Estimated by a model fitted to DFT

## Th2N2Te(101)/FeSi(110)
ML-predicted r2SCAN+rVV10 results
work of separation: 1.51 J/m²

## NbAu2(11-20)/ScAlN2(110) [wurtzite (10-10)]
ML-predicted r2SCAN+rVV10 results
remark: this method failed a lab check: work of separation
work of separation: 2.4 J/m²

## TiGe2(111)/VB(001)
ML-predicted r2SCAN+rVV10 results
work of separation: 3.73 J/m²

## RbH(110)/SrP(10-10)
ML-predicted r2SCAN+rVV10 results
work of separation: 0.85 J/m²